Estimates from a network trained on simulations for known or invented materials (not first-principles results)

InTi$_3$N$_4$ (I4/mmm, no. 139)
functional: ML-r2SCAN
plasma frequency: 5.10 eV

Ca$_3$PdIn$_3$ (C2/m, no. 12)
functional: ML-r2SCAN
plasma frequency: 3.50 eV

LaY$_2$Se$_4$ (Cmcm, no. 63)
functional: ML-r²SCAN+rVV10, from the Fermi surface
average plasma frequency: 2.27 eV

Ta$_2$Mn$_3$Ga$_6$Ni$_4$Ru$_5$Au$_6$ (P-6m2, no. 187)
functional: ML-r2SCAN
plasma frequency: 2.56 eV

NiPdSi$_2$ (P2$_1$/m, no. 11)
functional: ML-r2SCAN
r2SCAN plasma frequency: 5.23 eV

RhIr$_3$Si$_4$ (Pm, no. 6)
functional: ML-r2SCAN
plasma frequency: 3.98 eV

Zr$_2$Ti$_8$Ge$_2$N$_3$O (I4mm, no. 107)
functional: ML-r2SCAN
plasma frequency: 2.80 eV

Mg$_5$Al$_3$ (Cmmm, no. 65)
functional: ML-r2SCAN
plasma frequency: 7.77 eV

Sc$_8$Zr (I4/mmm, no. 139)
functional: ML-r2SCAN
plasma frequency: 2.17 eV

TaRu$_{14}$Rh (P4/mmm, no. 123)
functional: ML-r2SCAN
plasma frequency: 6.21 eV

Pd$_4$Pt$_4$Cd (I4/mmm, no. 139)
functional: ML-r2SCAN
plasma frequency: 5.56 eV

Y$_2$Ni$_4$B$_3$Si (Cm, no. 8)
functional: ML-r2SCAN
plasma frequency: 3.64 eV